Estimates for ideal, clean interfaces

At the ML-estimated r²SCAN+rVV10 level, a BaSnO$_3$(100)/InI(111) stack shows a separation work of 0.8 J/m².
According to ML-estimated r²SCAN+rVV10, P63/m Si3N4(10-10) on P-3m1 La2O2S(01-11) has a separation work of 1.5 J/m².
At the ML-estimated r²SCAN+rVV10 level, P63/mcm Zr5Si3(10-10) on P4/nmm LaOF(100) (remark: this method failed a lab check: work of separation) shows a separation work of 1.7 J/m².
At the ML-estimated r²SCAN+rVV10 level, a Cr$_2$AlC(0001)/Y$_5$Ge$_3$(10$\bar{1}$0) stack shows a separation work of 3.6 J/m².
At the ML-estimated r²SCAN+rVV10 level, Im-3m W(110) on P6/mmm ThNi2(0001) shows a separation work of 4.9 J/m².
According to ML-estimated r²SCAN+rVV10, a B$_{13}$C$_2$(01$\bar{1}$5)/Pa(110) stack has a separation work of 4.5 J/m².
According to ML-estimated r²SCAN+rVV10, a Ba$_2$Nb$_5$O$_9$(001)/TaS$_2$(0001) stack has a separation work of 1.8 J/m².
According to ML-estimated r²SCAN+rVV10, Cmcm CrB(010) on I-42d MgGeP2(001) (remark: this method failed a lab check: work of separation) has a separation work of 3.4 J/m².